Estimates from a network trained on simulations for possibly hypothetical materials

formula, symmetry, theory, remark, result
O5SeW, P-1, ML-r²SCAN+U and HSE06, -, static relative permittivity 21.0
W5Si3 on ZnO(0001), -, ML-r²SCAN with HSE06 band edges, this method failed a lab check, Φ_Bn -0.46 eV
CrFeRh14, P4/mmm, ML-r²SCAN, -, plasma energy 5.33 eV
As2Er3N3Rb2S3, P-1, ML-r²SCAN, -, CBM effective mass 0.67 m_0